Wherever a method is named below, the value is a machine-learned estimate of what it would give, not a calculation or measurement. Some random noise has been added.

What does ML-estimated HSE06 give for the pairwise binding energy of the Ta-on-Si substitution and the Ag interstitial in adjacent positions in the Si lattice (remark: all defects neutral)? 1.2 eV.
For the 1NN complex of substitutional Mn on the Ge site with one Al atom in place of a host Ge atom in SiGe (F-43m) (remark: all defects neutral), we find the ML-estimated HSE06 defect-defect binding energy to be 0.1 eV.
Turning to Br at a site normally held by Ge and Cr on a host lattice site in adjacent positions in the germanium lattice, the ML-estimated HSE06 pairing energy (isolated neutral defects minus neutral pair, positive if bound) amounts to 1.3 eV.
Method: ML-estimated HSE06; property: binding energy (drop in energy from two distant neutral defects to one neutral pair); structure: the first-neighbour pair formed by Cr at an interstitial site and an interstitial Cu atom in germanium; value: 0.4 eV.
Evaluating the total vacancy-dopant binding energy for a monovacancy with one In and one Ge substituted in its first shell in Si (Fd-3m) (remark: all defects neutral) with ML-estimated HSE06 gives 2.4 eV.
